Output of a DFT surrogate for real and hypothetical materials (not calculations).

1. InAs/Zn₀.₁₂₅Mg₀.₈₇₅S₀.₃₇₅Te₀.₆₂₅ on a (001) GaSb substrate: ML-HSE06 with spin–orbit coupling (remark: this method failed a lab check) valence band offset E_v(InAs) − E_v(Zn₀.₁₂₅Mg₀.₈₇₅S₀.₃₇₅Te₀.₆₂₅) 0.78 eV
2. Al₀.₃₁₂₅Ga₀.₆₈₇₅As/GaAs₀.₅₆₂₅P₀.₄₃₇₅ on a (001) GaAs substrate: ML-HSE06 with spin–orbit coupling (remark: this method failed a lab check) valence band offset E_v(Al₀.₃₁₂₅Ga₀.₆₈₇₅As) − E_v(GaAs₀.₅₆₂₅P₀.₄₃₇₅) -0.05 eV
3. GaAs₀.₈₇₅P₀.₁₂₅/InAs on a (110) InP substrate: ML-HSE06 with spin–orbit coupling (remark: this method failed a lab check) valence band offset E_v(GaAs₀.₈₇₅P₀.₁₂₅) − E_v(InAs) -0.10 eV
4. In0.5Al0.125Ga0.375As/GaP on InP(001): ML-HSE06 with spin–orbit coupling (remark: this method failed a lab check) valence band offset E_v(In₀.₅Al₀.₁₂₅Ga₀.₃₇₅As) − E_v(GaP) -0.01 eV
5. AlSb/Zn0.5Cd0.5Se0.6875Te0.3125 on InAs(001): ML-HSE06 with spin–orbit coupling (remark: this method failed a lab check) valence band offset E_v(AlSb) − E_v(Zn₀.₅Cd₀.₅Se₀.₆₈₇₅Te₀.₃₁₂₅) 0.78 eV
6. In₀.₃₇₅Ga₀.₆₂₅As₀.₄₃₇₅Sb₀.₅₆₂₅/In₀.₄₃₇₅Al₀.₅₆₂₅As₀.₅₆₂₅Sb₀.₄₃₇₅ on a (001) InAs substrate: ML-HSE06 with spin–orbit coupling (remark: this method failed a lab check) valence band offset E_v(In₀.₃₇₅Ga₀.₆₂₅As₀.₄₃₇₅Sb₀.₅₆₂₅) − E_v(In₀.₄₃₇₅Al₀.₅₆₂₅As₀.₅₆₂₅Sb₀.₄₃₇₅) 0.34 eV
7. In₀.₉₃₇₅Ga₀.₀₆₂₅As/In₀.₆₂₅Ga₀.₃₇₅As₀.₄₃₇₅Sb₀.₅₆₂₅ on a (001) GaSb substrate: ML-HSE06 with spin–orbit coupling (remark: this method failed a lab check) valence band offset E_v(In₀.₉₃₇₅Ga₀.₀₆₂₅As) − E_v(In₀.₆₂₅Ga₀.₃₇₅As₀.₄₃₇₅Sb₀.₅₆₂₅) -0.41 eV
8. Ge/Si₀.₃₁₂₅Ge₀.₆₈₇₅ on a (001) Si₀.₃₇₅Ge₀.₆₂₅ substrate: ML-HSE06 with spin–orbit coupling (remark: this method failed a lab check) valence band offset E_v(Ge) − E_v(Si₀.₃₁₂₅Ge₀.₆₈₇₅) 0.33 eV
9. InAs₀.₇₅P₀.₂₅/AlAs on a (001) AlP₀.₀₆₂₅Sb₀.₉₃₇₅ substrate: ML-HSE06 with spin–orbit coupling (remark: this method failed a lab check) valence band offset E_v(InAs₀.₇₅P₀.₂₅) − E_v(AlAs) 0.12 eV
10. In₀.₁₂₅Al₀.₈₇₅P/Al₀.₆₂₅Ga₀.₃₇₅P₀.₇₅Sb₀.₂₅ on a (110) GaAs substrate: ML-HSE06 with spin–orbit coupling (remark: this method failed a lab check) valence band offset E_v(In₀.₁₂₅Al₀.₈₇₅P) − E_v(Al₀.₆₂₅Ga₀.₃₇₅P₀.₇₅Sb₀.₂₅) -0.68 eV
11. AlAs₀.₇₅Sb₀.₂₅/AlAs₀.₆₈₇₅P₀.₃₁₂₅ on a (110) GaAs substrate: ML-HSE06 with spin–orbit coupling (remark: this method failed a lab check) valence band offset E_v(AlAs₀.₇₅Sb₀.₂₅) − E_v(AlAs₀.₆₈₇₅P₀.₃₁₂₅) 0.65 eV
12. In0.9375Ga0.0625As0.9375Sb0.0625/Al0.375Ga0.625As0.375Sb0.625 on InP(001): ML-HSE06 with spin–orbit coupling (remark: this method failed a lab check) valence band offset E_v(In₀.₉₃₇₅Ga₀.₀₆₂₅As₀.₉₃₇₅Sb₀.₀₆₂₅) − E_v(Al₀.₃₇₅Ga₀.₆₂₅As₀.₃₇₅Sb₀.₆₂₅) -0.14 eV
13. ZnSe₀.₆₈₇₅Te₀.₃₁₂₅/In₀.₁₈₇₅Al₀.₃₁₂₅Ga₀.₅As₀.₈₁₂₅Sb₀.₁₈₇₅ on a (001) In₀.₁₈₇₅Al₀.₀₆₂₅Ga₀.₇₅As substrate: ML-HSE06 with spin–orbit coupling (remark: this method failed a lab check) valence band offset E_v(ZnSe₀.₆₈₇₅Te₀.₃₁₂₅) − E_v(In₀.₁₈₇₅Al₀.₃₁₂₅Ga₀.₅As₀.₈₁₂₅Sb₀.₁₈₇₅) -0.56 eV
14. Cd₀.₀₆₂₅Mg₀.₉₃₇₅S/Zn₀.₈₁₂₅Mg₀.₁₈₇₅S₀.₈₇₅Te₀.₁₂₅ on a (001) Si substrate: ML-HSE06 with spin–orbit coupling (remark: this method failed a lab check) valence band offset E_v(Cd₀.₀₆₂₅Mg₀.₉₃₇₅S) − E_v(Zn₀.₈₁₂₅Mg₀.₁₈₇₅S₀.₈₇₅Te₀.₁₂₅) -1.30 eV
15. Hg₀.₆₈₇₅Cd₀.₃₁₂₅Te/Zn₀.₂₅Cd₀.₇₅Te on a (110) ZnTe substrate: ML-HSE06 with spin–orbit coupling (remark: this method failed a lab check) valence band offset E_v(Hg₀.₆₈₇₅Cd₀.₃₁₂₅Te) − E_v(Zn₀.₂₅Cd₀.₇₅Te) 0.39 eV
16. GaAs0.6875Sb0.3125/Si0.15625Ge0.84375 on Si(001): ML-HSE06 with spin–orbit coupling (remark: this method failed a lab check) valence band offset E_v(GaAs₀.₆₈₇₅Sb₀.₃₁₂₅) − E_v(Si₀.₁₅₆₂₅Ge₀.₈₄₃₇₅) 0.04 eV
17. In₀.₇₅Ga₀.₂₅As/In₀.₃₁₂₅Al₀.₁₈₇₅Ga₀.₅As on a (001) MgS₀.₁₈₇₅Se₀.₈₁₂₅ substrate: ML-HSE06 with spin–orbit coupling (remark: this method failed a lab check) valence band offset E_v(In₀.₇₅Ga₀.₂₅As) − E_v(In₀.₃₁₂₅Al₀.₁₈₇₅Ga₀.₅As) 0.14 eV
18. Si₀.₅₉₃₇₅Ge₀.₄₀₆₂₅/Si₀.₄₆₈₇₅Ge₀.₅₃₁₂₅ on a (001) Si substrate: ML-HSE06 with spin–orbit coupling (remark: this method failed a lab check) valence band offset E_v(Si₀.₅₉₃₇₅Ge₀.₄₀₆₂₅) − E_v(Si₀.₄₆₈₇₅Ge₀.₅₃₁₂₅) -0.13 eV
19. In₀.₃₁₂₅Al₀.₃₁₂₅Ga₀.₃₇₅As₀.₃₁₂₅Sb₀.₆₈₇₅/In₀.₃₁₂₅Al₀.₆₈₇₅As₀.₉₃₇₅P₀.₀₆₂₅ on a (001) InP substrate: ML-HSE06 with spin–orbit coupling (remark: this method failed a lab check) valence band offset E_v(In₀.₃₁₂₅Al₀.₃₁₂₅Ga₀.₃₇₅As₀.₃₁₂₅Sb₀.₆₈₇₅) − E_v(In₀.₃₁₂₅Al₀.₆₈₇₅As₀.₉₃₇₅P₀.₀₆₂₅) 0.90 eV
20. Al₀.₁₈₇₅Ga₀.₈₁₂₅As₀.₅P₀.₅/CdS on a (001) GaAs substrate: ML-HSE06 with spin–orbit coupling (remark: this method failed a lab check) valence band offset E_v(Al₀.₁₈₇₅Ga₀.₈₁₂₅As₀.₅P₀.₅) − E_v(CdS) 1.13 eV
21. In₀.₇₅Ga₀.₂₅As₀.₄₃₇₅P₀.₅₆₂₅/In₀.₃₁₂₅Al₀.₆₈₇₅As on a (001) GaAs substrate: ML-HSE06 with spin–orbit coupling (remark: this method failed a lab check) valence band offset E_v(In₀.₇₅Ga₀.₂₅As₀.₄₃₇₅P₀.₅₆₂₅) − E_v(In₀.₃₁₂₅Al₀.₆₈₇₅As) 0.15 eV
22. GaSb/Zn₀.₅₆₂₅Mg₀.₄₃₇₅Se on a (001) InP substrate: ML-HSE06 with spin–orbit coupling (remark: this method failed a lab check) valence band offset E_v(GaSb) − E_v(Zn₀.₅₆₂₅Mg₀.₄₃₇₅Se) 2.08 eV
23. Al₀.₅Ga₀.₅As/Hg₀.₅Zn₀.₅S on a (110) GaAs substrate: ML-HSE06 with spin–orbit coupling (remark: this method failed a lab check) valence band offset E_v(Al₀.₅Ga₀.₅As) − E_v(Hg₀.₅Zn₀.₅S) 0.79 eV
24. GaAs₀.₃₇₅Sb₀.₆₂₅/Cd₀.₃₁₂₅Mg₀.₆₈₇₅S₀.₄₃₇₅Te₀.₅₆₂₅ on a (001) InP substrate: ML-HSE06 with spin–orbit coupling (remark: this method failed a lab check) valence band offset E_v(GaAs₀.₃₇₅Sb₀.₆₂₅) − E_v(Cd₀.₃₁₂₅Mg₀.₆₈₇₅S₀.₄₃₇₅Te₀.₅₆₂₅) 1.18 eV
25. GaAs/Cd0.0625Mg0.9375S on In0.75Al0.25As(001): ML-HSE06 with spin–orbit coupling (remark: this method failed a lab check) valence band offset E_v(GaAs) − E_v(Cd₀.₀₆₂₅Mg₀.₉₃₇₅S) 2.26 eV
26. Hg₀.₄₃₇₅Zn₀.₁₈₇₅Mg₀.₃₇₅S/Zn₀.₆₂₅Cd₀.₃₁₂₅Mg₀.₀₆₂₅Se on a (001) ZnSe substrate: ML-HSE06 with spin–orbit coupling (remark: this method failed a lab check) valence band offset E_v(Hg₀.₄₃₇₅Zn₀.₁₈₇₅Mg₀.₃₇₅S) − E_v(Zn₀.₆₂₅Cd₀.₃₁₂₅Mg₀.₀₆₂₅Se) -0.60 eV
27. Al₀.₀₆₂₅Ga₀.₉₃₇₅N/In₀.₁₂₅Ga₀.₈₇₅N on a (101̄0) In₀.₃₇₅Al₀.₆₂₅N substrate: ML-HSE06 with spin–orbit coupling (remark: this method failed a lab check) valence band offset E_v(Al₀.₀₆₂₅Ga₀.₉₃₇₅N) − E_v(In₀.₁₂₅Ga₀.₈₇₅N) -0.05 eV
28. Al₀.₃₇₅Ga₀.₆₂₅As₀.₈₇₅P₀.₁₂₅/GaP₀.₈₇₅Sb₀.₁₂₅ on a (001) GaAs substrate: ML-HSE06 with spin–orbit coupling (remark: this method failed a lab check) valence band offset E_v(Al₀.₃₇₅Ga₀.₆₂₅As₀.₈₇₅P₀.₁₂₅) − E_v(GaP₀.₈₇₅Sb₀.₁₂₅) -0.19 eV
29. ZnTe/Si₀.₇₅Ge₀.₂₅ on a (001) CdS₀.₁₂₅Se₀.₈₇₅ substrate: ML-HSE06 with spin–orbit coupling (remark: this method failed a lab check) valence band offset E_v(ZnTe) − E_v(Si₀.₇₅Ge₀.₂₅) -0.41 eV
30. In₀.₁₂₅Ga₀.₈₇₅As/In₀.₅₆₂₅Al₀.₃₁₂₅Ga₀.₁₂₅P on a (001) InP substrate: ML-HSE06 with spin–orbit coupling (remark: this method failed a lab check) valence band offset E_v(In₀.₁₂₅Ga₀.₈₇₅As) − E_v(In₀.₅₆₂₅Al₀.₃₁₂₅Ga₀.₁₂₅P) 0.58 eV
31. In₀.₃₁₂₅Al₀.₆₈₇₅As/In₀.₈₇₅Al₀.₁₂₅As₀.₃₁₂₅P₀.₆₈₇₅ on a (001) InP substrate: ML-HSE06 with spin–orbit coupling (remark: this method failed a lab check) valence band offset E_v(In₀.₃₁₂₅Al₀.₆₈₇₅As) − E_v(In₀.₈₇₅Al₀.₁₂₅As₀.₃₁₂₅P₀.₆₈₇₅) 0.05 eV
32. InP/In₀.₁₈₇₅Ga₀.₈₁₂₅As₀.₁₈₇₅Sb₀.₈₁₂₅ on a (110) InP substrate: ML-HSE06 with spin–orbit coupling (remark: this method failed a lab check) valence band offset E_v(InP) − E_v(In₀.₁₈₇₅Ga₀.₈₁₂₅As₀.₁₈₇₅Sb₀.₈₁₂₅) -1.24 eV